Approximate values from a learned model for known or invented materials (not simulated directly).

## Sr3As4S9 (space group Pna21), (010) surface
ML-r²SCAN+rVV10 results
valence band maximum below the vacuum level: 5.27 eV

## SmHfF7 (space group P21), (001) surface
ML-r²SCAN+rVV10 results
remark: 4f levels left out
valence band maximum below the vacuum level: 10.23 eV